Machine-learning estimates, not calculations

ML-estimated r2SCAN+rVV10 gives Mg2GeO4(110) with a Sc5Si3(10-10) overlayer (remark: this method failed a lab check: work of separation) a work of separation of 3.3 J/m².
ML-estimated r2SCAN+rVV10 gives Pd2Ge(11-21) with a Gd2BiO2(101) overlayer a work of separation of 1.3 J/m².
ML-estimated r2SCAN+rVV10 predicts that InSiTe3(0001) with a ZrS2(0001) overlayer has a work of separation of 0.3 J/m².
ML-estimated r2SCAN+rVV10 predicts that Pnma IrSi(010) on P4/mmm MnPd(101) has a work of separation of 3.2 J/m².
ML-estimated r2SCAN+rVV10 predicts that I4/mcm Nb5Ge3(211) on Fm-3m SrO(100) (remark: this method failed a lab check: work of separation) has a work of separation of 1.2 J/m².
ML-estimated r2SCAN+rVV10 predicts that ZrH2(101) with an YbHg(110) overlayer has a work of separation of 1.8 J/m².
ML-estimated r2SCAN+rVV10 gives CsPbF3(100) with a Ca4Sb2O(001) overlayer a work of separation of 0.8 J/m².
ML-estimated r2SCAN+rVV10 gives the Hf(0001)–baddeleyite-type ZrO2(−111) interface (remark: this method failed a lab check: a work of adhesion's change between two substrates) a work of separation of 2.4 J/m².
ML-estimated r2SCAN+rVV10 gives CaSnF6(11-20) with a Nb2B3(111) overlayer (remark: this method failed a lab check: work of separation) a work of separation of 1.4 J/m².
ML-estimated r2SCAN+rVV10 predicts that Au(110) with a Nb4O5(100) overlayer has a work of separation of 3 J/m².
ML-estimated r2SCAN+rVV10 predicts that InGaSb2(001) [zincblende (100)] with a Rh(100) overlayer (remark: this method failed a lab check: work of separation) has a work of separation of 3.4 J/m².
ML-estimated r2SCAN+rVV10 gives Fm-3m InTe(100) on P21/m Ir4Si5(001) a work of separation of 1.3 J/m².
ML-estimated r2SCAN+rVV10 gives Pm-3m TbZn(100) on I4/mcm W5Si3(100) a work of separation of 3.7 J/m².
ML-estimated r2SCAN+rVV10 gives MgCu2(111) with a Mg(10-11) overlayer a work of separation of 2.4 J/m².
ML-estimated r2SCAN+rVV10 predicts that NaScO2(0001) with an AlP(110) overlayer has a work of separation of 0.5 J/m².
ML-estimated r2SCAN+rVV10 predicts that P-3m1 Hf2N2S(0001) on I4122 CdAs2(100) has a work of separation of 0.6 J/m².
ML-estimated r2SCAN+rVV10 predicts that Pd4S(100) with a MgCu2(111) overlayer has a work of separation of 3.6 J/m².
ML-estimated r2SCAN+rVV10 gives CeO2(111) with a MnGa(001) overlayer (remark: this method failed a lab check: work of separation) a work of separation of 2.3 J/m².
ML-estimated r2SCAN+rVV10 predicts that tetragonal MoO2(001) with a HfC(100) overlayer has a work of separation of 1.7 J/m².
ML-estimated r2SCAN+rVV10 predicts that CoGa(110) with a NiAl(110) overlayer has a work of separation of 3.9 J/m².
ML-estimated r2SCAN+rVV10 predicts that In(001) with a WSi2(110) overlayer has a work of separation of 1.8 J/m².
ML-estimated r2SCAN+rVV10 gives Mg(0001) with a ScSi(001) overlayer a work of separation of 1.3 J/m².
ML-estimated r2SCAN+rVV10 predicts that Tl2PtCl6(110) with a Pd(110) overlayer (remark: this method failed a lab check: work of separation) has a work of separation of 1 J/m².
ML-estimated r2SCAN+rVV10 gives Pnnm CuSe2(101) on P63/mmc CuAlO2(10-10) (remark: this method failed a lab check: work of separation) a work of separation of 0.4 J/m².
ML-estimated r2SCAN+rVV10 predicts that Sb(0001) on Pd2Si(0001) (Fe2P structure) (remark: this method has passed no lab check, and failed one on pairs that react) has a work of separation of 1.3 J/m².
ML-estimated r2SCAN+rVV10 predicts that MnAl(001) with a Sb2Te(0001) overlayer has a work of separation of 1.7 J/m².
ML-estimated r2SCAN+rVV10 predicts that P213 PtAl(110) on F-43m BAs(110) (remark: this method failed a lab check: work of separation) has a work of separation of 2.4 J/m².
ML-estimated r2SCAN+rVV10 gives Pm-3m ScPt3(100) on P-3m1 MgI2(01-11) (remark: this method failed a lab check: work of separation) a work of separation of 1.2 J/m².
ML-estimated r2SCAN+rVV10 gives Rb2O(111) with a NbAs(001) overlayer (remark: this method failed a lab check: work of separation) a work of separation of 0.5 J/m².
ML-estimated r2SCAN+rVV10 gives R-3m Cs2O(0001) on R-3m Ba3Nb2O8(0001) a work of separation of 0.4 J/m².
ML-estimated r2SCAN+rVV10 predicts that PbBr2(001) with a RuAl(111) overlayer (remark: this method failed a lab check: work of separation) has a work of separation of 1.4 J/m².
ML-estimated r2SCAN+rVV10 predicts that R-3m Bi2Se3(0001) on P-3m1 MgI2(0001) has a work of separation of 0.2 J/m².